Rough figures, taken from calculations and perturbed at random

Formula  Symmetry  System  Functional  Remark  Result
Hf0.5Zr0.5O2 in hafnia's polar orthorhombic form, with Hf and Zr in alternate (001) planes  -  Si_Hf-O_i pair  approximate HSE06  the host may rearrange around O_i(+2)  complex binding energy, Si_Hf(0) + O_i(+2) → Si_Hf–O_i(+2) 1.55 eV
monoclinic HfO2  P21/c  Ca on Hf's site next to La on Hf's site  approximate HSE06  -  binding energy (positive if they attract) (Fermi level at mid-gap) -0.34 eV
4H-SiC  -  one H atom in an interstitial position directly beside Be on the Si sublattice  approximate HSE06  -  binding energy (positive if they attract) (between neutral defects) 4.12 eV
Si-I  -  single Si interstitial immediately neighbouring one Ge atom in place of a host Si atom  approximate HSE06  -  reaction energy gain for Ge_Si(0) + Si_i(0) → Ge_Si–Si_i(0) 0.33 eV
α-GaN  -  S-on-N substitution directly beside an extra N atom between lattice sites  approximate HSE06  -  binding energy for all-neutral constituents 1.58 eV